beryllium selenide in P4_2/mnm by ML-r2SCAN+rVV10 → estimated band gap 3.3 eV
C2TcAs2 in C2/m by ML-r2SCAN0 → estimated band gap 0.5 eV
NaH2PPd4·2H2O in P2_12_12_1 by ML-DFT (r2SCAN) → estimated band gap 0.0 eV
Pd6SnBi in P4/mmm by ML-DFT (PBEsol) → estimated band gap 0.0 eV